ZrGe₂O₆ (space group Pnnm)
functional: ML-r2SCAN meta-GGA
electronic permittivity: 4.43